The numbers that follow are not calculations or measurements: all are machine-learned estimates of what the specified method would give. Some random noise has been added.

Result for the complex formed by a germanium-site vacancy and a ruthenium-on-germanium substitution in zinc-blende SiGe (an ordered alloy), ML-HSE06 level, binding energy (positive = bound) for neutral defects: 1.7 eV.
Modelling the Ce(111)/rock salt-structured ZrC(001) interface with O at an areal density of 12.7 nm^-2 (remark: this method has passed no lab check, and failed one on pairs that react) with ML-r2SCAN+rVV10, one finds that the impurity-modified work of separation is 1.1 J/m2.
The ML-HSE06 functional places the E<sub>bind</sub> (neutral pair from neutral constituents, energy released on pairing) for an interstitial Cu atom paired with substitutional Bi in carbon (C) (Fd-3m) at 0.86 eV.
With the ML-r2SCAN functional, the segregation energy per dopant atom for B at an interstitial site at the plane of contact between Hf5Ge3 and Si(110) (remark: an idealized interface) works out to -3.7 eV.
For a system consisting of tugarinovite-structured WO2(100) coated with CuAu(101), with 1.1e15 atoms/cm² of Zr at the boundary (remark: this method has passed no lab check, and failed one on pairs that react), the ML-r2SCAN+rVV10 film-substrate work of separation (including relaxation, with the impurity remaining on the surface where it is more stable) is 3.17 J/m2.
In this work, the separation energy per unit area (after relaxation, impurity kept on the side that minimizes the energy) for the Ag(001)/rutile-structured IrO2(100) stack with O at 0.60 monolayer coverage between the layers (remark: this method has passed no lab check, and failed one on pairs that react) at the ML-r2SCAN+rVV10 level is about 2.37 J/m2.
Property: association energy (neutral pair from neutral constituents, energy cost of separating the pair); system: a substitutional germanium atom neighboring a substitutional magnesium atom in silicon; ML-HSE06 value: about 0.4 eV.
If ML-r2SCAN is used for substitutional S where Y5Si3 (Mn5Si3 type) meets Ge(001) (remark: an idealized interface), the resulting segregation energy (negative when the best interface site is more stable than a site inside the semiconductor) is -4.1 eV.
The ML-r2SCAN+rVV10 number for the relaxed work of separation of the Au(001)/Al-terminated 211 MAX-structured Nb2AlC(0001) interface after the addition of 13.0 atoms of P per square nanometre (remark: this method has passed no lab check, and failed one on pairs that react) is 1.5 J/m2.
The ML-r2SCAN prediction for the segregation energy (negative when the best interface site is more stable than a site inside the semiconductor) of Be on a host lattice site at the boundary between Si(001) and a film of TiGa3 (relaxed from COD 1533859) (remark: an idealized interface) is -2.22 eV.
With the ML-r2SCAN functional, the segregation energy (energy change on moving the dopant from inside the semiconductor to its most stable interface site) for an extra Pd atom between lattice sites at the boundary between Si(110) and a film of W (bcc) (remark: an idealized interface) works out to -1.4 eV.
According to ML-HSE06, the binding energy of the complex (energy cost of separating the pair) for neutral pair from neutral constituents for the complex formed by a Ba substitutional on La and a Na substitutional on La (Ba(La)–Na(La)) in rhombohedral perovskite LAO equals about -0.24 eV.
The entry for a ruthenium–nitrogen defect pair (Ru_{i}–N_{i}) in cubic Sc2O3 records the ML-HSE06 binding energy (> 0 is attractive) for neutral pair from neutral constituents as 4.91 eV.
Using ML-HSE06, we find that the vacancy-dopant cluster binding energy (amount by which the neutral cluster lies below all its isolated neutral parts) for a vacancy whose nearest neighbours include one Al and one In in diamond-cubic Ge (Fd-3m) is 2.0 eV.
The value we adopt for the ML-HSE06 overall cluster binding energy (all species neutral, positive when more stable than the fully separated parts) of a vacancy whose nearest neighbours include two B and two Bi in diamond-cubic Ge (Fd-3m) is 3.6 eV.
For C on the Si sublattice at the interface between YPd3 (relaxed from COD 1522384) and Si(001) (remark: an idealized interface), the segregation energy (final minus initial energy as the dopant leaves the semiconductor interior for the best interface site) expected from ML-r2SCAN is about -0.8 eV.
For the complex formed when the C_i defect joins the P4V cluster in Ge, ML-HSE06 gives the interstitial trapping energy (energy before capture minus energy after, neutral charge states throughout) as 1.4 eV.
The ML-HSE06 result for the complex binding energy (positive = bound) for neutral defects of a pair made of substitutional Be on the Ge site and Mn in an interstitial position in quartz-type GeO2 is about 6.9 eV.
